Estimates, from a fitted model

ML-estimated elastic stiffness c_11 [GPa]:
P4/nmm BaVF | 82
YTiV | 106
Re0.74W0.26B2 | 658
Im-3m VPd | 328
LiCuF3 | 89
NaNiCl3 | 44.5
Ca2.99Al0.04Zn0.01Fe1.96Si3O12 | 286
SmDySi3 | 154
Sr3Nb2CoO9 | 239
CoMoV | 331
CsBr0.08I0.92 | 26.1
Fm-3m Zn2Ge | 104
Mo3Os0.98Fe0.02 | 500
Ba0.2Sr0.8H2O2 | 80
Ce0.86Ho0.14 | 28.7
NiHgCS4 | 67